Machine-learning estimates for real and hypothetical materials:

ML-HSE06 run on Y2(O2)3 [No. 167] finished: estimated band gap = 4.14 eV
ML-HSE06 run on GeH6N2OSe [No. 14] finished: estimated band gap = 3.79 eV
ML-HSE06 run on Sr16V9In3O32 [No. 12] finished: estimated band gap = 0.97 eV
ML-evGW0 run on ordered Ba0.75Sr0.25Te1.5S0.5 [No. 6] finished: estimated band gap = 1.21 eV
ML-evGW0 run on Hg3S2F2 [I213] finished: estimated band gap = 3.58 eV
ML-HSE06 run on C12H20ClN5 [No. 2] finished: estimated band gap = 4.80 eV
ML-HSE06 run on HgGa2GeAs4 [I-42m] finished: estimated band gap = 0.45 eV
ML-HSE06 run on Cu3Mg3(AsO4)4 [No. 14] finished: estimated band gap = 3.98 eV
ML-HSE06 run on Rb2CsPaF8 [I-4m2] finished: estimated band gap = 6.75 eV
ML-HSE06 run on Mg4ZnAu3Sb4 [No. 12] finished: estimated band gap = 0.00 eV
ML-DD-r²SCANH with spin-orbit coupling run on InAsSe3S [No. 1] finished: estimated band gap = 2.30 eV
ML-HSE06 run on KGa(CN)4 [I41/a] finished: estimated band gap = 7.82 eV